ML estimates for known or invented materials (not simulated directly)

* monoclinic K2AgF3 (space group C2/m, no. 12): ML-r2SCAN shifted to the HSE06 gap refractive index at 589 nm 1.5
* Mg6CoVO8 (space group P4/mmm): ML-DFT-HSE06 predicted energy gap including spin-orbit interaction 2.3 eV
* tetragonal K2MgH4 (space group I4/mmm, no. 139): ML-DFT-r2SCAN highest polar LO phonon frequency 1230 cm^-1
* rhombohedral HfNiMn4 (space group R3m, no. 160): ML-DFT-r2SCAN degree of spin polarisation at the Fermi energy -6 %
* hexagonal Sr4Pd2CuZn (space group P-6m2, no. 187): ML-r2SCAN+rVV10 Fermi-surface rms average of vF 5.2 ×10⁵ m/s
* tetragonal BeGa2SnAs4 (space group I-42m, no. 121): ML-r2SCAN+rVV10 B/G 1.5
* monoclinic GePd5Ba2Bi2Se4 (space group Cm, no. 8): ML-DFT-r2SCAN density of states at the Fermi energy 0.26 per eV per atom
* hexagonal Mg3ZnGa3Ge2 (space group P-62m, no. 189): ML-DFT-r2SCAN reflectance at a wavelength of 633 nm 67 %